Compound & Theory & Remark & ΔE$_{f}$ [eV per atom] \\
\hline
Si-Se-S-As glass (27 at.% Se, 23 at.% S and 18 at.% As, balance Si) & ML-r2SCAN+D3 & a learned potential made the glass & -0.32 \\
Ge$_{25.5}$La$_{7.5}$Mg$_{4.5}$O$_{53.7}$N$_{8.7}$ glass & ML-r²SCAN & a learned potential made the glass & -2.26 \\
tellurium yttrium aluminum oxide glass (Te$_{0.74}$Y$_{0.14}$Al$_{0.12}$O$_{1.87}$) & ML-r²SCAN & a learned potential made the glass & -1.88 \\
Ta-Mg-O glass (cation ratio Ta:Mg = 87:13) & ML-r²SCAN & a learned potential made the glass & -2.84 \\
amorphous Sr55Si33Al12 oxynitride with 37% N & ML-r²SCAN & a learned potential made the glass & -2.36 \\
silicon strontium titanium magnesium oxide glass (Si$_{0.64}$Sr$_{0.18}$Ti$_{0.09}$Mg$_{0.09}$O$_{1.73}$) & ML-r²SCAN & a learned potential made the glass & -3.03 \\
Si-Y-O glass (cation ratio Si:Y = 87:13) & ML-r²SCAN & a learned potential made the glass & -3.01 \\
amorphous Y58Al27Sb15 oxide & ML-r²SCAN & a learned potential made the glass & -3.23 \\
Ga$_{3}$S$_{7}$ glass & ML-r2SCAN+D3 & a learned potential made the glass & -0.44 \\
Ti$_{25.8}$Y$_{6.2}$Si$_{6.5}$O$_{36.9}$N$_{24.6}$ glass & ML-r²SCAN & a learned potential made the glass & -2.24 \\
Si$_{29.2}$Ta$_{6.8}$O$_{40.9}$N$_{23}$ glass & ML-r²SCAN & a learned potential made the glass & -2.13 \\
aluminum magnesium silicon yttrium oxide glass (Al$_{0.44}$Mg$_{0.26}$Si$_{0.15}$Y$_{0.15}$O$_{1.445}$) & ML-r²SCAN & a learned potential made the glass & -3.15 \\
amorphous Al43Si29Y28 oxynitride with 33% N & ML-r²SCAN & a learned potential made the glass & -2.60 \\
silicon aluminum titanium oxide glass (Si$_{0.74}$Al$_{0.15}$Ti$_{0.11}$O$_{1.925}$) & ML-r²SCAN & a learned potential made the glass & -2.95 \\
amorphous Si48Ta27Sc25 oxide & ML-r²SCAN & a learned potential made the glass & -3.09 \\
silicon tantalum germanium oxide glass (Si$_{0.59}$Ta$_{0.3}$Ge$_{0.11}$O$_{2.15}$) & ML-r²SCAN & a learned potential made the glass & -2.86 \\
lanthanum germanium aluminum oxide glass (La$_{0.52}$Ge$_{0.25}$Al$_{0.23}$O$_{1.625}$) & ML-r²SCAN & a learned potential made the glass & -3.18 \\
amorphous As20Ge11Si18Te51 & ML-r2SCAN+D3 & a learned potential made the glass & 0.06 \\
amorphous As79Al15Ta6 oxide & ML-r²SCAN & a learned potential made the glass & -2.11 \\
amorphous Ge12Ga8Te71Se9 & ML-r2SCAN+D3 & a learned potential made the glass & -0.02 \\
amorphous Te66Y34 oxynitride with 10% N & ML-r²SCAN & a learned potential made the glass & -1.99 \\
Si$_{31.4}$Ti$_{3.9}$O$_{53.1}$N$_{11.7}$ glass & ML-r²SCAN & a learned potential made the glass & -2.53 \\
Te-As-Sb-Se-Ge glass (27 at.% As, 14 at.% Sb, 10 at.% Se and 4 at.% Ge, balance Te) & ML-r2SCAN+D3 & a learned potential made the glass & 0.05 \\
amorphous Ga76Mg24 oxide & ML-r²SCAN & a learned potential made the glass & -2.36 \\